Output of a DFT surrogate for possibly hypothetical materials

Na2VO2(PO4) (space group P21/c, No. 14); ML-r²SCAN; shear modulus 20.7 GPa
Mg5Cd3PoSe3S4 (space group P-3m1, No. 164); ML-r2SCAN+rVV10; shear modulus 29.9 GPa
Mg(H2SO4)2(HSO4)2 (space group P21/c, No. 14); ML-r2SCAN+rVV10; shear modulus 16.0 GPa
Sr2PdPSn4 (space group Amm2, No. 38); ML-r²SCAN; shear modulus 23.1 GPa
Li12H14CaN8 (space group P21/c, No. 14); ML-r2SCAN+rVV10; shear modulus 19.7 GPa
caesium metaarsenite (CsAsO2) (space group Pbcm, No. 57); ML-r²SCAN; shear modulus 9.5 GPa
Cr2CoNi5 (space group Amm2, No. 38); ML-r²SCAN; shear modulus 99 GPa
TiZn8SnIr9 (space group C222, No. 21); ML-r²SCAN; shear modulus 99 GPa
ScHfSi (space group Amm2); ML-r²SCAN; shear modulus 69 GPa
Ba6Zr4O13 (space group P4/mmm); ML-r²SCAN; shear modulus 66 GPa
La9ZrZn23Cu7 (space group R-3, No. 148); ML-r²SCAN; shear modulus 26.8 GPa
Y6Ti6GaSi5N4 (space group Pnma, No. 62); ML-r²SCAN; shear modulus 83 GPa
Ta3MgPd2 (space group Pmm2, No. 25); ML-r2SCAN+rVV10; shear modulus 64 GPa
Ta2CuNiGe2 (space group P4/nmm); ML-r²SCAN; shear modulus 92 GPa
Cs2In4SiSb3Te5 (space group P-1); ML-r2SCAN+rVV10; shear modulus 9.8 GPa
Ni2Li (space group I4/mmm, No. 139); ML-r²SCAN; shear modulus 60 GPa